ML-r²SCAN predicts that hexagonal Zr2PdRh3 in P63mc has a minimum plasma energy ħω_p of 2.8 eV.

ML-r²SCAN predicts that tetragonal Y2MgRh4Ir3 in P-4m2 has a minimum plasma energy ħω_p of 2.8 eV.

ML-r²SCAN gives tetragonal Sc8Ge in I4/mmm a minimum plasma energy ħω_p of 1.7 eV.

ML-r²SCAN gives rhombohedral La7In2Te2 in R3 a minimum plasma energy ħω_p of 1.3 eV.

ML-r²SCAN gives orthorhombic Ba2Y5Zn5 in Amm2 a minimum plasma energy ħω_p of 1.4 eV.

ML-r²SCAN predicts that orthorhombic DyReZn2 in Cmcm has a minimum plasma energy ħω_p of 2.6 eV.

ML-r2SCAN+rVV10 predicts that trigonal Bi2GaSnTe6 in P3m1 has a minimum plasma energy ħω_p of 1.2 eV.

ML-r²SCAN gives orthorhombic V12Zn3Ag in Pmmm a minimum plasma energy ħω_p of 1.5 eV.

ML-r²SCAN predicts that orthorhombic Ir12PtRh3 in Pmmm has a minimum plasma energy ħω_p of 7.7 eV.

ML-r²SCAN gives BaCa3Ir in C2/m a minimum plasma energy ħω_p of 1.9 eV.

ML-r2SCAN+rVV10 predicts that hexagonal BaLa3Se4 in P63/mmc has a minimum plasma energy ħω_p of 2.7 eV.

ML-r²SCAN predicts that ThMnZn in Cmcm has a minimum plasma energy ħω_p of 2.1 eV.

ML-r²SCAN gives monoclinic BaCa4Rh12F in C2/m a minimum plasma energy ħω_p of 2.2 eV.

ML-r²SCAN gives tetragonal Y2ZnFeSn4Pt3 in P-4m2 a minimum plasma energy ħω_p of 2.5 eV.

ML-r²SCAN gives orthorhombic Y2Ni5Si4 in Fmmm a minimum plasma energy ħω_p of 3.4 eV.

ML-r²SCAN predicts that triclinic YCu2Zn9 in P-1 has a minimum plasma energy ħω_p of 4.2 eV.

ML-r²SCAN predicts that monoclinic RhIrP6 in C2/m has a minimum plasma energy ħω_p of 0.6 eV.

ML-r²SCAN gives tetragonal BaRh4As2 in P42/mnm a minimum plasma energy ħω_p of 2.6 eV.

ML-r²SCAN predicts that tetragonal CuPdSn4 in P4/mmm has a minimum plasma energy ħω_p of 6.4 eV.

ML-r²SCAN predicts that Hf3NbZn2 in Cmmm has a minimum plasma energy ħω_p of 2.5 eV.

ML-r²SCAN gives orthorhombic Ba2ScAlZnB in Cmcm a minimum plasma energy ħω_p of 1.2 eV.

ML-r²SCAN gives tetragonal Mo2Ir3Sn in P4/mmm a minimum plasma energy ħω_p of 4.5 eV.

ML-r²SCAN gives Ca3Zn8Au in R3m a minimum plasma energy ħω_p of 4.2 eV.

ML-r²SCAN predicts that DyPdGe in Imm2 has a minimum plasma energy ħω_p of 2.4 eV.

ML-r²SCAN gives HfTaGaC in P-3m1 a minimum plasma energy ħω_p of 2.8 eV.

ML-r²SCAN predicts that Mg3Al9Co2Ru in P4/mmm has a minimum plasma energy ħω_p of 3.0 eV.

ML-r²SCAN predicts that tetragonal Mg7Sc7Zn5Pd5 in P4mm has a minimum plasma energy ħω_p of 2.5 eV.

ML-r²SCAN predicts that monoclinic Ta2Fe6Si4Mo5W7 in Pm has a minimum plasma energy ħω_p of 2.0 eV.

ML-r²SCAN predicts that orthorhombic Ti6Pd5Pt in Immm has a minimum plasma energy ħω_p of 4.5 eV.

ML-r2SCAN+rVV10 predicts that rhombohedral Ta3NbTe8 in R-3m has a minimum plasma energy ħω_p of 1.3 eV.

ML-r²SCAN gives hexagonal Hf3Zr16NbAs3P in P-6m2 a minimum plasma energy ħω_p of 1.6 eV.

ML-r2SCAN+rVV10 predicts that monoclinic Y6PTe2S3 in C2/m has a minimum plasma energy ħω_p of 1.9 eV.